Estimates, from a fitted model

# ML-estimated effective electron mass [m0]; ML-estimated band gap [eV]
Cs₃SnSe₃, 0.81 2.27
Sr₂ZnAs₂, 0.249 1.30
DyITe, 0.82 2.07
SrZn5P4, 0.308 1.24
AgTa(GeO₃)₃, 0.61 3.90
Sr₀.₉La₀.₁SnO₃, 0.368 4.48
ZnH₄Li₂, 0.55 4.29
RbGa₅Se₈, 0.206 2.53
Cd₁.₁₅Sc₀.₁₇In₁.₅₃Pb₀.₁₅O₄, 0.239 2.96
Pb₀.₅Sn₀.₅Se, 0.077 0.23
NaMgVO₄, 4.75 3.49